Compound & Space group & System & Method & Remark & Result \\
\hline
Al3Cr7Ga6Ru3Zn21 & P-1, #2 & - & ML-r2SCAN meta-GGA & - & estimated E_gap 0.00 eV \\
HgIn4P4S & R3m, #160 & lanthanum incorporated on the mercury sublattice (La_Hg) & ML-HSE06 hybrid DFT & further charges may be stable & (+/0) charge transition level above the VBM 1.16 eV \\
junction between β-(Al0.125Ga0.875)2O3 and β-Al0.75In0.5Ga0.75O3 on β-Al0.25Ga1.75O3(−201) & - & - & an ML model of a dielectric-dependent hybrid + SOC & this method failed a lab check & ΔEv (β-Al0.25Ga1.75O3 relative to β-Al0.75In0.5Ga0.75O3) -0.34 eV \\
HoLuCu4S5 & I4/mmm & - & ML-r2SCAN meta-GGA & - & high-frequency dielectric constant 8.5 \\
zinc telluride & - & (100) face, from the bulk band edges & ML-r2SCAN meta-GGA & - & ionisation energy 5.17 eV \\
CrMo on amorphous ZrO2 & - & - & ML-r2SCAN meta-GGA & a learned potential made the glass; this method failed a lab check & effective work function (EWF) 4.03 eV \\
PdSi on an amorphous SiO2 substrate & - & - & ML-r2SCAN meta-GGA & a learned potential made the glass; this method failed a lab check & effective work function (EWF) 4.37 eV \\
CsMg2P3Zn2 & Pmmm, #47 & - & ML-r2SCAN meta-GGA & - & CBM effective mass 0.33 m₀ \\
AuNNi3 & Cmcm, #63 & neutral nitrogen vacancy (V_N), N-rich & ML-r2SCAN meta-GGA & - & energy of formation 0.78 eV \\
La2O7Pu2 & Fd-3m, #227 & (211) face, from the bulk band edges & ML-r²SCAN+U & - & ionisation energy 4.24 eV \\
AlIn3Sn4Te10 & P1 & - & ML-r²SCAN+rVV10 & - & average LTC at 300 K excluding isotope scattering, from r2SCAN Boltzmann transport calculations 0.55 W m-1 K-1 \\
CuSe8Ti4 & P-3m1, #164 & (0001) face & ML-r2SCAN meta-GGA & - & specific surface energy 0.21 J m-2 \\
In2Pd2Ti4Zn & R3m, #160 & - & ML-r²SCAN+rVV10 & - & ΔHf -0.37 eV/atom \\
AgIn4S8Tl & P63/mmc, #194 & - & ML-r2SCAN meta-GGA & - & shear modulus of elasticity 21.1 GPa \\
amorphous SiYBOx (Si:Y:B = 68:17:15) & - & - & ML-r²SCAN with HSE06's shift & a learned potential made the glass; this method failed a lab check & estimated optical gap E_opt from Tauc extrapolation 6.74 eV \\
Fddd Sc2S3(001) on C2/m Mg2V2O7(021) & - & - & ML-r²SCAN+rVV10 with HSE06 band edges & - & ΔEv (Sc2S3 relative to Mg2V2O7) 2.82 eV \\
S10SnZn9 & C2, #5 & - & ML-r²SCAN+rVV10 & without LO-TO splitting & highest Γ-point phonon frequency 334 cm-1 \\
amorphous Cr–Se (6 at.% Cr and 94 at.% Se) & - & - & ML-r²SCAN+rVV10 & a learned potential made the glass & material density 4.19 g/cm3 \\
O6SbScSn & P-1, #2 & at 300 K & ML-r2SCAN meta-GGA & - & monoisotopic lattice thermal conductivity 16.0 W m-1 K-1 \\
BiScO3/LaAl0.5Y0.5O3 on KTaO3(001) & - & - & an ML model of a dielectric-dependent hybrid + SOC & this method failed a lab check & ΔEv (BiScO3 relative to LaAl0.5Y0.5O3) 0.91 eV \\
amorphous SiO2/HfO2 with an oxide layer of 75% Gd and 25% Ac & - & - & ML-r2SCAN meta-GGA & a learned potential made the glass; this method failed a lab check; the HfO2 is largely crystalline & Vt shift -0.498 V \\
Ba3Cs6Ga6Ge8Si4 & C2/m, #12 & - & ML-r2SCAN meta-GGA & - & estimated E_gap 0.65 eV \\
amorphous Sc-O-N (N/(N+O) = 0.93) & - & - & ML-r2SCAN meta-GGA & a learned potential made the glass & ε(0) 22.7 \\
CdRh16Y14Zn8 & Cm, #8 & - & ML-DFT (PBEsol) & - & estimated E_gap 0.00 eV \\